{"formula": "Fm-3m Ca(100) on Fd-3m ZnGa2O4(111)", "xc": "ML-r2SCAN+rVV10", "remark": "this method failed a lab check", "work of separation per unit area [J/m2]": 3.4}
{"formula": "film of TiC(100) [Fm-3m] on Ag3PO4(100) [P-43n]", "xc": "ML-r2SCAN+rVV10", "remark": "this method failed a lab check", "work of separation per unit area [J/m2]": 1.6}
{"formula": "film of Fe(111) [Im-3m] on Ru(10-10) [P6_3/mmc]", "xc": "ML-r2SCAN+rVV10", "remark": "this method failed a lab check", "work of separation per unit area [J/m2]": 5.2}
{"formula": "film of NaBr(110) [Fm-3m] on InGaN2(100) [Pmc2_1] [wurtzite (11-20)]", "xc": "ML-r2SCAN+rVV10", "remark": "this method failed a lab check", "work of separation per unit area [J/m2]": 0.7}
{"formula": "film of GaF3(01-12) [R-3c] on Ir3Ge7(110) [Im-3m]", "xc": "ML-r2SCAN+rVV10", "remark": "this method failed a lab check", "work of separation per unit area [J/m2]": 0.8}
{"formula": "film of Al(111) [Fm-3m] on SrF2(110) [Fm-3m]", "xc": "ML-r2SCAN+rVV10", "remark": "this method failed a lab check", "work of separation per unit area [J/m2]": 0.5}
{"formula": "film of La2O3(0001) [P-3m1] on Ta2C(01-11) [P-3m1], fit 2", "xc": "ML-r2SCAN+rVV10", "remark": "this method failed a lab check", "work of separation per unit area [J/m2]": 2.0}
{"formula": "film of Ag(100) [Fm-3m] on AlAs(110) [F-43m]", "xc": "ML-r2SCAN+rVV10", "remark": "this method failed a lab check", "work of separation per unit area [J/m2]": 1.1}